# Output of a DFT surrogate for materials that may not exist

Compound & Functional & Remark & Result \\
\hline
amorphous Ga–Ge–Se–S (38 at.% Ga, 33 at.% Ge, 14 at.% Se and 15 at.% S) & an ML model of a learned potential & - & density (d) 4.5 g cm⁻³ \\
amorphous Ga20Se76Te4 & ML-r2SCAN meta-GGA & a learned potential made the glass & DC dielectric constant 12 \\